Estimates, from a fitted model

Table. ML-estimated highest zone-center phonon frequency [cm⁻¹].
Sr3B2N4: 1800
P63/mmc FeCsH3: 1500
Pm2S3: 310
Pcca NiNaAs3O9: 990
Pb0.88Sn0.12Se: 51
Imm2 Li0.25Cl0.75O3: 1300
CuRbN2: 1600
NdMnS3: 360